# A fitted model's guesses for possibly hypothetical materials

ML-PBE0, of the electrons alone, at long wavelengths run on Ba2Ge2As2O11 (space group P1) finished: optical index n = 1.73